Machine-learning estimates, not calculations

At the estimated r2SCAN+rVV10 level, HoTe(100) covered by TmAu(111) shows a work of separation of 1.5 J/m².
At the estimated r2SCAN+rVV10 level, KMnF₃(100) covered by VN(100) (remark: this method failed a lab check: work of separation) shows a work of separation of 1.9 J/m².
According to estimated r2SCAN+rVV10, RuSb₂(110) covered by rhombohedral Ga₂O₃(0001) has a work of separation of 0.8 J/m².
At the estimated r2SCAN+rVV10 level, HfS₂(0001) covered by B₁₃C₂(0001) (remark: this method failed a lab check: work of separation) shows a work of separation of 1.2 J/m².